Surrogate-model predictions

Compound, Space group, System, Theory, Binding energy (attraction positive) for Na_Si(-1) + Mn_i(+2) → Na_Si–Mn_i(+1) [eV]
Si2N2O, Cmc21, sodium at a silicon site paired with a manganese atom at an interstitial site, surrogate HSE06, 3.45